Surrogate-model predictions for known or invented materials (not calculations):

amorphous 43.9Al2O3–38.8ZrO2–11.5SiO2–5.8HfO2 (mol%) by ML-r²SCAN+rVV10 (remark: a learned potential made the glass) => ΔEf -3.35 eV/atom
amorphous 63SiO2–37MgO (mol%) by ML-DFT-HSE06 (remark: a learned potential made the glass) => estimated band gap including tail states 5.49 eV
Al0.8125In0.1875P–Ga0.9375In0.0625As heterointerface on GaAs(001) by ML-HSE06 + SOC (remark: this method failed a lab check) => conduction band offset of the second layer with respect to the first layer 0.05 eV
Mg8B5N10I (space group Imma), Si on B's site by ML-DFT-HSE06 (remark: further charges may be stable) => E(0/-) - E_VBM 3.06 eV
Pb2Ti3O8 (space group C2/m), Tl-for-Pb substitution (Tl(Pb)), optimal growth conditions for forming the defect by ML-r²SCAN+rVV10 with HSE06 band edges (remark: further charges may be stable) => defect formation energy at mid-gap -0.02 eV
C4O2F12 (space group P2_1/c) by ML-DFT-r2SCAN => high-frequency dielectric constant ε∞ (r2SCAN) 1.91
Ba4Lu4Mg3PtO15 (space group P63mc) by ML-DFT-r2SCAN => electron effective mass m* 7.0 m_e
AgHoSe2 (space group P-3) by ML-r²SCAN and r²SCAN+rVV10 => total (electronic + ionic) dielectric constant 16.6
amorphous 67.9SiO2–17.9Ta2O5–10.3Al2O3–3.8TiO2 (mol%) by ML-DFT-r2SCAN (remark: a learned potential made the glass) => formation energy E_f -2.95 eV/atom
AgGa2AsSe2 (space group I-4m2), Gd-for-Ag substitution (Gd(Ag)), optimal growth conditions for forming the defect by ML-r²SCAN+rVV10 with HSE06 band edges (remark: further charges may be stable) => defect formation energy at mid-gap 1.56 eV
Hf3BN5 (space group P2_1/c) by ML-r²SCAN+rVV10 => estimated bandgap 1.55 eV
YSiSe (space group P4/nmm) by ML-DFT-HSE06 => estimated bandgap 0.00 eV
Ge3RhF9 (space group Cc) by ML-DFT-HSE06 => estimated bandgap 4.02 eV
Fm-3m NaBr(100) on Pna21 BiInO3(100), fit 2 by ML-r²SCAN+rVV10 (remark: this method failed a lab check) => work of separation W_sep 0.47 J/m²
Dy3NiGaSe7 (space group P6_3), (11-21) slab by ML-r²SCAN+rVV10 (remark: 4f levels left out) => ionization potential (IP) 5.47 eV
ScAl3 (111) [Pm-3m]/MoP2 (111) [Cmc2_1] interface by ML-r²SCAN+rVV10 (remark: this method failed a lab check) => work of separation W_sep 2.43 J/m²
Na (110)/rock salt-type ZrC (110) by ML-r²SCAN+rVV10 (remark: this method failed a lab check) => work of separation W_sep 1.54 J/m²
HfSc4Si2N6 (space group C2/m), (101) slab by ML-DFT-r2SCAN => work function Φ 2.74 eV
Ag, dilute limit of Au doping by ML-DFT-r2SCAN => solution energy E_sol (elemental solute reference) -0.10 eV
HfSi (space group Pnma), Hf_Si + Si_Hf antisite pair, charge: 0 by ML-DFT-r2SCAN => E_f (close antisite pair) 5.84 eV
CsF (110) [Fm-3m] on top of AlSb (110) [F-43m] by ML-r²SCAN+rVV10 with HSE06 band edges => valence band offset of the film with respect to the substrate -4.66 eV
Ca2AtBr3 (space group R-3m) by ML-r²SCAN+rVV10 => effective mass of holes 1.24 m_e
Zn0.1875Cd0.8125Se/GaAs on Cd0.125Mg0.875Se(110) by ML-HSE06 + SOC (remark: this method failed a lab check) => valence band offset of the first layer with respect to the second layer -0.94 eV
body-centered cubic Ti, dilute limit of Ag doping by ML-DFT-r2SCAN => solution energy E_sol (elemental solute reference) 0.20 eV